Estimated by a model fitted to DFT

Task: estimate the ML-r2SCAN+rVV10 result for LuS(100) on Ru4Si3(001).
Answer: W_sep 2.35 J/m2

Q: What does ML-r2SCAN+rVV10 give for Pm-3m TbMg(100) on I4/m Zr5Te4(110)?
A: The W_sep is 1.83 J/m2.

Task: estimate the ML-r2SCAN+rVV10 result for the Zr-terminated SrZrO3(010) (orthorhombic perovskite structure)/Os(0001) interface (remark: this method failed a lab check: a work of adhesion's change between two substrates).
Answer: W_sep 1.67 J/m2

Q: What does ML-r2SCAN+rVV10 give for CoGe2(111) on SrZnF4(001) (remark: this method failed a lab check: work of separation)?
A: The W_sep is 0.41 J/m2.

Q: What does ML-r2SCAN+rVV10 give for P63/mmc LiNbO2(0001) on P63/m Si3N4(10-10)?
A: The W_sep is 2.1 J/m2.

Task: estimate the ML-r2SCAN+rVV10 result for Zr5Te4(100) on LaGaO3(001) (remark: this method failed a lab check: work of separation).
Answer: W_sep 1.08 J/m2

Task: estimate the ML-r2SCAN+rVV10 result for LaMg(110) on MgSiAs2(100) (remark: this method failed a lab check: work of separation).
Answer: W_sep 2.24 J/m2

Task: estimate the ML-r2SCAN+rVV10 result for Ta2O5(100) on PbF2(111).
Answer: W_sep 1.19 J/m2

Task: estimate the ML-r2SCAN+rVV10 result for YCuS2(100) on Cs2HgO2(101).
Answer: W_sep 0.3 J/m2

Task: estimate the ML-r2SCAN+rVV10 result for Ni3Ge(110) on InN(11-20) (remark: this method failed a lab check: work of separation).
Answer: W_sep 2.85 J/m2

Q: What does ML-r2SCAN+rVV10 give for Cu3Au(100) on Zr3AlN(021)?
A: The W_sep is 3.77 J/m2.

Task: estimate the ML-r2SCAN+rVV10 result for P63/mcm Sc5Ge3(0001) on I4/mcm Ta2Ni(211).
Answer: W_sep 3.54 J/m2

Task: estimate the ML-r2SCAN+rVV10 result for NbAu2(10-10) on LaSb(100).
Answer: W_sep 2.56 J/m2

Q: What does ML-r2SCAN+rVV10 give for I4/m Zr5Te4(100) on F-43m YPtSb(110) (remark: this method failed a lab check: work of separation)?
A: The W_sep is 0.78 J/m2.

Q: What does ML-r2SCAN+rVV10 give for Ta2Si(112) on Si2N2O(010) (remark: this method failed a lab check: work of separation)?
A: The W_sep is 3 J/m2.

Task: estimate the ML-r2SCAN+rVV10 result for TiN(100) on BaPd(010).
Answer: W_sep 0.78 J/m2